Output of a DFT surrogate for real and hypothetical materials (not simulated directly):

When B2Ga4O9 [P-3c1, #165] (at T = 300 K) is calculated with ML-r2SCAN meta-GGA, the frequency below which heat is carried (90%) is 189 cm-1. When Pb3CdSe4 (lead cadmium selenide) [R-3m, #166] (at T = 300 K) is calculated with ML-r2SCAN meta-GGA, the frequency below which heat is carried (90%) is 112 cm-1. We ran ML-r2SCAN meta-GGA on CaAl4GeS8 [C2/m] (at 300 K) and found that its frequency below which heat is carried (90%) is 233 cm-1. We ran ML-r2SCAN meta-GGA on Si2TeWO8 [P21/c] (at 300 K) and found that its frequency below which heat is carried (90%) is 226 cm-1. When BaY2MnS5 (barium yttrium manganese sulfide) [I4/mcm, #140] (at T = 300 K) is calculated with ML-r2SCAN meta-GGA, the frequency below which heat is carried (90%) is 169 cm-1. We ran ML-r2SCAN meta-GGA on LaMoN3 (lanthanum molybdenum nitride) [P21/m, #11] (at T = 300 K) and found that its frequency below which heat is carried (90%) is 214 cm-1. When CrO2Te4Y2 [Cm, #8] (at T = 300 K) is calculated with ML-r2SCAN+rVV10, the frequency below which heat is carried (90%) is 135 cm-1. We ran ML-r2SCAN meta-GGA on Ca3GeO5 [P4/ncc, #130] (at T = 300 K) and found that its frequency below which heat is carried (90%) is 231 cm-1. When BiKScTe4Tl [C2/m, #12] (at T = 300 K) is calculated with ML-r2SCAN+rVV10, the frequency below which heat is carried (90%) is 91 cm-1. When AgGeInO4 [I-4, #82] (at T = 300 K) is calculated with ML-r2SCAN+rVV10, the frequency below which heat is carried (90%) is 141 cm-1. We ran ML-r2SCAN+rVV10 on Ca3GaP3 (calcium gallium phosphide) [Cmce, #64] (at T = 300 K) and found that its frequency below which heat is carried (90%) is 138 cm-1. We ran ML-r2SCAN meta-GGA on CNa3O8V [Cm, #8] (at T = 300 K) and found that its frequency below which heat is carried (90%) is 126 cm-1. We ran ML-r2SCAN meta-GGA on MgMnO3 (magnesium manganese oxide) [I4/m, #87] (at T = 300 K) and found that its frequency below which heat is carried (90%) is 233 cm-1. When SSr5Te4 [P3m1, #156] (at T = 300 K) is calculated with ML-r2SCAN+rVV10, the frequency below which heat is carried (90%) is 88 cm-1. When Y6VO12 [R-3] (at 300 K) is calculated with ML-r2SCAN meta-GGA, the frequency below which heat is carried (90%) is 182 cm-1. When GeTc2O6 [R3m] (at 300 K) is calculated with ML-r2SCAN meta-GGA, the frequency below which heat is carried (90%) is 211 cm-1. We ran ML-r2SCAN+U on CuCoP4O12 [I41/amd] (at 300 K) and found that its frequency below which heat is carried (90%) is 354 cm-1. We ran ML-r2SCAN meta-GGA on Al5As3S3 [Pmm2, #25] (at T = 300 K) and found that its frequency below which heat is carried (90%) is 123 cm-1. We ran ML-r2SCAN meta-GGA on SrCa2H6 (strontium calcium hydride) [Amm2, #38] (at T = 300 K) and found that its frequency below which heat is carried (90%) is 173 cm-1. When SrBi2O6 (strontium bismuth oxide) [P63/mcm, #193] (at T = 300 K) is calculated with ML-r2SCAN meta-GGA, the frequency below which heat is carried (90%) is 152 cm-1. We ran ML-r2SCAN meta-GGA on SrTa3Ti4P3O24 [R-3] (at 300 K) and found that its frequency below which heat is carried (90%) is 374 cm-1. When Ba3MgO9Sb2 [P312, #149] (at T = 300 K) is calculated with ML-r2SCAN meta-GGA, the frequency below which heat is carried (90%) is 210 cm-1. When O10Si3SrY2 [P21/m, #11] (at T = 300 K) is calculated with ML-r2SCAN meta-GGA, the frequency below which heat is carried (90%) is 182 cm-1. We ran ML-r2SCAN meta-GGA on SmWN3 (samarium tungsten nitride) [Pm, #6] (at T = 300 K) and found that its frequency below which heat is carried (90%) is 207 cm-1.